Estimated by a model fitted to DFT

surrogate r2SCAN+rVV10 run on hexagonal BaAg5 (0001)/CrSi2-type niobium digermanide (0001) stack finished: work of separation (WoS) = 1.95 J m⁻²
surrogate r2SCAN+rVV10 run on Pm-3m TbHg(100) on P42/mnm IrO2(110) finished: work of separation (WoS) = 5.76 J m⁻²
surrogate r2SCAN+rVV10 run on orthorhombic scandium monosilicide (010)/hexagonal indium nitride (11-20) stack (remark: this method failed a lab check: work of separation) finished: work of separation (WoS) = 2.15 J m⁻²
surrogate r2SCAN+rVV10 run on body-centered cubic tungsten (100)/tetragonal Ag2BaGeS4 (110) stack (remark: this method failed a lab check: work of separation) finished: work of separation (WoS) = 2.57 J m⁻²
surrogate r2SCAN+rVV10 run on cubic scandium trialuminide (111)/orthorhombic barium bromide (001) stack (remark: this method failed a lab check: work of separation) finished: work of separation (WoS) = 0.52 J m⁻²
surrogate r2SCAN+rVV10 run on ruthenium aluminide (110)/barium oxide (001) stack (remark: this method failed a lab check: a work of adhesion's change between two substrates) finished: interfacial cleavage energy = 0.92 J m⁻²
surrogate r2SCAN+rVV10 run on P6/mmm YCu5(10-10) on Fm-3m ZrN(100) finished: work of separation (WoS) = 2.36 J m⁻²
surrogate r2SCAN+rVV10 run on tetragonal TaMoN (001)/hexagonal dysprosium (10-10) stack finished: work of separation (WoS) = 2.28 J m⁻²
surrogate r2SCAN+rVV10 run on L12 ThRh3 (100)/body-centered cubic potassium (100) stack finished: work of separation (WoS) = 1.41 J m⁻²
surrogate r2SCAN+rVV10 run on cubic TiW (100) [bcc (100)]/hexagonal zinc (0001) stack finished: work of separation (WoS) = 3 J m⁻²
surrogate r2SCAN+rVV10 run on P-31c Ti3O(10-10) on P-6m2 MoC(11-20) finished: work of separation (WoS) = 4.83 J m⁻²
surrogate r2SCAN+rVV10 run on monoclinic Ni3Sn4 (100)/cubic thorium dioxide (111) stack (remark: this method failed a lab check: work of separation) finished: work of separation (WoS) = 1.26 J m⁻²